amorphous SiO2/HfO2 gate stack with 75% W–25% Eu oxide dipole layer; ML-r2SCAN (remark: a learned potential made the glass; this method failed a lab check; the HfO2 is largely crystalline); threshold shift -0.247 V
amorphous SiO2/HfO2 gate stack with 75% Be–25% Sr oxide dipole layer; ML-r2SCAN (remark: a learned potential made the glass; this method failed a lab check; the HfO2 is largely crystalline); threshold shift -0.315 V
amorphous SiO2/HfO2 stack with a layer of polonium oxide at a cation areal density of 10.9×10¹⁴ cm⁻²; ML-r2SCAN (remark: a learned potential made the glass; this method failed a lab check; the HfO2 is largely crystalline); threshold shift -0.844 V
(Po,Nb)O_x-inserted amorphous SiO2/HfO2 at a cation dose of 3.6×10¹⁴ cm⁻² (50% Po, 50% Nb); ML-r2SCAN (remark: a learned potential made the glass; this method failed a lab check; the HfO2 is largely crystalline); threshold shift -0.790 V
amorphous SiO2/HfO2 stack with a layer of vanadium oxide; ML-r2SCAN (remark: a learned potential made the glass; this method failed a lab check; the HfO2 is largely crystalline); threshold shift -0.233 V
amorphous SiO2/HfO2 gate stack with 75% Na–25% Hg oxide dipole layer; ML-r2SCAN (remark: a learned potential made the glass; this method failed a lab check; the HfO2 is largely crystalline); threshold shift -1.532 V
amorphous SiO2/HfO2 gate stack with 75% Pr–25% Ce oxide dipole layer; ML-r2SCAN (remark: a learned potential made the glass; this method failed a lab check; the HfO2 is largely crystalline); threshold shift -0.557 V
amorphous SiO2/HfO2 gate stack with 75% Ca–25% Ce oxide dipole layer; ML-r2SCAN (remark: a learned potential made the glass; this method failed a lab check; the HfO2 is largely crystalline); threshold shift -0.752 V
amorphous SiO2/HfO2 with an oxide layer of 50% Hg and 50% Ra; ML-r2SCAN (remark: a learned potential made the glass; this method failed a lab check; the HfO2 is largely crystalline); threshold shift -1.188 V
amorphous SiO2/HfO2 gate stack with 75% Ti–25% Sm oxide dipole layer; ML-r2SCAN (remark: a learned potential made the glass; this method failed a lab check; the HfO2 is largely crystalline); threshold shift -0.159 V
amorphous SiO2/HfO2 gate stack with 50% Li–50% Y oxide dipole layer; ML-r2SCAN (remark: a learned potential made the glass; this method failed a lab check; the HfO2 is largely crystalline); threshold shift -0.668 V
amorphous SiO2/HfO2 gate stack with 75% Ag–25% Zr oxide dipole layer; ML-r2SCAN (remark: a learned potential made the glass; this method failed a lab check; the HfO2 is largely crystalline); threshold shift -0.843 V
amorphous SiO2/HfO2 with an oxide layer of 75% Tb and 25% Ce; ML-r2SCAN (remark: a learned potential made the glass; this method failed a lab check; the HfO2 is largely crystalline); threshold shift -0.453 V
amorphous SiO2/HfO2 gate stack with 75% Th–25% Nb oxide dipole layer; ML-r2SCAN (remark: a learned potential made the glass; this method failed a lab check; the HfO2 is largely crystalline); threshold shift -0.289 V
amorphous SiO2/HfO2 gate stack with 75% Ta–25% Ho oxide dipole layer; ML-r2SCAN (remark: a learned potential made the glass; this method failed a lab check; the HfO2 is largely crystalline); threshold shift -0.132 V
amorphous SiO2/HfO2 gate stack with 75% Sn–25% Li oxide dipole layer; ML-r2SCAN (remark: a learned potential made the glass; this method failed a lab check; the HfO2 is largely crystalline); threshold shift -0.269 V